All values below are estimates from a machine-learned model of what the named method would give, not calculations or measurements. Some random noise has been added.

Within ML-estimated HSE06, the defect-pair binding energy (all species neutral, positive for attraction) for a defect pair in polar orthorhombic HfO2 with the Ru interstitial next to the Mn interstitial comes to 0.8 eV.
The binding energy (drop in energy from two distant neutral defects to one neutral pair) for Sc substituting for Al and a single Zn atom replacing Al in adjacent positions in the AlAs lattice, according to ML-estimated HSE06, is 0.8 eV.
Our ML-estimated HSE06 estimate of the neutral-pair binding energy for the Zn-on-C substitution with an interstitial O atom as its nearest neighbour in diamond is 2.7 eV.
The ML-estimated HSE06 functional places the defect-defect binding energy for the first-neighbour pair formed by Cu occupying one Hf site and one Si atom in place of a host Hf atom in monoclinic HfO2 (remark: all defects neutral) at 0.9 eV.
We consider Ni occupying one Mo site paired with the Ag_i defect at nearest-neighbour distance in bulk 2H-MoS2, for which the ML-estimated HSE06 binding energy (cost of moving the two defects far apart, all species neutral) is 1.0 eV.
The short answer is that the ML-estimated HSE06 pair binding strength (energy by which the neutral pair lies below its separate neutral constituents) for a complex of P at a site normally held by Ga and interstitial vanadium at nearest-neighbour separation in zinc-blende GaAs is 1.6 eV.
Based on ML-estimated HSE06, the neutral complex binding energy for the 1NN complex of an extra N atom between lattice sites with Co occupying one Zn site in ZnSe is estimated at 3.1 eV.
For the Au interstitial next to the Au_i defect in Cu2O (Pn-3m), ML-estimated HSE06 gives the complex binding energy (sum of the two neutral formation energies minus that of the neutral pair) as about 1.6 eV.
When a complex of a single As atom replacing O and Ba at a site normally held by Si at nearest-neighbour separation in HfSiO4 is treated with ML-estimated HSE06, the pair stabilization energy (energy saved by combining two neutral defects into a neutral complex) is 3.34 eV.
For the neutral-state binding energy of the 1NN complex of F substituting for O with a single Mo interstitial in bixbyite In2O3, ML-estimated HSE06 yields -0.47 eV.
Note on the nearest-neighbour pair of one Ti atom in an interstitial position and Si occupying one S site in ZnS: neutral binding energy (referenced to the two isolated neutral defects, positive if pairing is favoured) with ML-estimated HSE06 is 5.2 eV.
Using ML-estimated HSE06, we find that the defect binding energy (pair and separate parts all uncharged, positive means bound) for a pair of adjacent defects in zinc-blende GaP comprising one Se atom in place of a host P atom and a vacancy left by a missing Ga atom is about 2.5 eV.
As for litharge-type SnO with an extra Au atom between lattice sites sitting right next to one Ti atom in an interstitial position, the pair binding strength (energy by which the neutral pair lies below its separate neutral constituents) with ML-estimated HSE06 comes out at 0.8 eV.
For Ru occupying one Zn site paired with Te substituting for Se at nearest-neighbour distance in ZnSe (F-43m), the pair stabilization energy (energy saved by combining two neutral defects into a neutral complex) expected from ML-estimated HSE06 is 0.7 eV.
Estimated binding energy (energy released when two neutral defects form a neutral pair) for a pair of adjacent defects in SiC (P63mc) comprising the Se-on-C substitution and substitutional Bi on the C site (ML-estimated HSE06): -0.20 eV.
As for a pair of adjacent defects in monolayer WSe2 comprising Ge at a site normally held by W and an extra Cl atom on the monolayer, the binding energy (separated minus paired, all defects neutral) with ML-estimated HSE06 comes out at about 1.1 eV.
